Surrogate-model predictions for known or invented materials (not simulated directly):

amorphous Al80Sb20 oxide by an ML model of a learned potential → mass density (ρ) 3.49 g cm⁻³
a-Si–Sr–O–N (31.1 at.% Si, 8.3 at.% Sr, 40.6 at.% O and 20 at.% N) by an ML model of a learned potential → mass density (ρ) 3.04 g cm⁻³
a-GaGeSiTeSe (atomic ratio Ga:Ge:Si:Te:Se = 3:24:8:53:12) by an ML model of a learned potential → mass density (ρ) 4.87 g cm⁻³
amorphous Sb32As20Se48 by an ML model of a learned potential → mass density (ρ) 5.03 g cm⁻³
a-Si–Y–Ta–O (16.8 at.% Si, 9.4 at.% Y, 7.4 at.% Ta and 66.3 at.% O) by an ML model of a learned potential → mass density (ρ) 4.34 g cm⁻³
a-GeSiSe (atomic ratio Ge:Si:Se = 30:25:45) by an ML model of a learned potential → mass density (ρ) 3.88 g cm⁻³
a-Mg₃₄.₅Sr₁₅.₅O₅₀ by an ML model of a learned potential → mass density (ρ) 3.53 g cm⁻³
amorphous Al53Si31Y16 oxide by an ML model of a learned potential → mass density (ρ) 3.09 g cm⁻³